Surrogate-model predictions

Task: estimate the estimated DFT-HSE06 result for the (Co(i)–Hf(In)) defect complex in In1 P1.
Answer: Eb (Fermi level in the middle of the gap, energy released on pairing) -0.28 eV

Q: What does ML-DFT-HSE06 give for the (La(Ti)–Fe(Ti)) defect complex in rutile TiO2?
A: The Eb (Fe(Ti)^{+} + La(Ti)^{0} → (Fe(Ti)-La(Ti))^{+}, energy released on pairing) is 0.43 eV.

Q: What does ML-predicted DFT-HSE06 give for the (P(Ga)–Ge(Ga)) defect complex in beta-Ga2O3?
A: The Eb (Fermi level in the middle of the gap, energy released on pairing) is -0.62 eV.

Task: estimate the ML-predicted DFT-HSE06 result for yttrium diffusing interstitially in Si (triply positive).
Answer: migration barrier 1.53 eV